Estimated by a model fitted to DFT

Task: estimate the estimated HSE06 result for a complex of a Hf atom occupying a Ti site and P on the Ti site in rutile TiO2.
Answer: equilibrium binding energy at mid-gap 0.04 eV

Task: estimate the surrogate HSE06 result for Bi_i(+1) in Y3Al5O12 [Ia-3d] (garnet).
Answer: energy barrier for diffusion (excluding formation) 0.84 eV

Q: What does ML-predicted HSE06 give for a vacancy of O next to interstitial Li in α-quartz SiO2 [P3221]?
A: The binding energy (positive if they attract) (Fermi level at the valence band's top) is -1.63 eV.

Task: estimate the ML-estimated HSE06 result for the Sn_Ga-Sr_Ga pair in beta-Ga2O3 [C2/m].
Answer: binding energy (positive if they attract) (between neutral defects) 3.67 eV

Q: What does estimated HSE06 give for Fe on Al's site next to P on Al's site in wurtzite AlN?
A: The binding energy (Fermi level at the conduction band's bottom) is -0.13 eV.

Q: What does ML-estimated HSE06 give for the nearest-neighbour pair of Sn substituting for In and one Be atom in place of a host Ga atom in crystalline InGaZnO4, with Ga and Zn ordered in rows?
A: The binding energy (positive if they attract) (Fermi level at mid-gap) is 0.32 eV.

Q: What does estimated HSE06 give for the Co_i-Ni_i pair in zinc-blende InP?
A: The E_B (neutral) is 0.21 eV.

Q: What does ML-HSE06 give for substitutional manganese on the boron sublattice paired with titanium in place of one boron atom in bulk hexagonal BN (remark: shallow levels aren't counted)?
A: The transition level above valence band (+2/+1) is 0.54 eV.

Q: What does surrogate HSE06 give for Mo occupying one Hf site adjacent to a single Cr interstitial in monoclinic HfO2 [P21/c]?
A: The charge-neutral pair binding energy is 0.61 eV.

Q: What does estimated r2SCAN give for vacancy-mediated sodium diffusion in SiC [F-43m] (3C, on C's site, paired with a vacancy of C, charge +1)?
A: The diffusion barrier is 5.04 eV.

Q: What does ML-HSE06 give for La substituting for Hf with Li substituting for Hf as its nearest neighbour in Hf0.5Zr0.5O2 in hafnia's polar orthorhombic form, with Hf and Zr in alternate (001) planes (remark: shallow levels aren't counted)?
A: The energy of the -1/-2 transition above the valence band top is 1.44 eV.

Q: What does ML-HSE06 give for the 1NN complex of the Ba_Si substitutional defect with the Cu_Zr substitutional defect in zircon, ZrSiO4?
A: The pair binding energy at total charge -2 is 1.85 eV.

Q: What does ML-HSE06 give for a F interstitial beside P replacing a Se atom in zinc-blende ZnSe?
A: The binding energy (Fermi level at mid-gap) is -0.32 eV.

Task: estimate the ML-predicted HSE06 result for a single Na interstitial with substitutional N on the O site as its nearest neighbour in bixbyite In2O3 [Ia-3] (remark: shallow levels aren't counted).
Answer: (+3/+2) level measured from the valence band maximum 1.13 eV

Q: What does estimated HSE06 give for W on Zr's site next to interstitial Be in monoclinic ZrO2 [P21/c] (remark: shallow levels aren't counted)?
A: The transition level above valence band (+3/+2) is 3.03 eV.

Q: What does ML-predicted HSE06 give for one Al atom in place of a host Si atom next to substitutional Se on the N site in beta-Si3N4?
A: The binding energy, neutral complex from neutral partners is 5.08 eV.